| Compound | Space group | Theory | Result |
|---|---|---|---|
| film of ScPtSb (110) on SiGe (110) | - | ML-r2SCAN+rVV10 with HSE06 band edges | VBO (ScPtSb relative to SiGe) 0.34 eV |
| TaAg3N2Se2 | P1 | ML-r2SCAN and r2SCAN+rVV10 | total (electronic + ionic) dielectric constant 13.1 |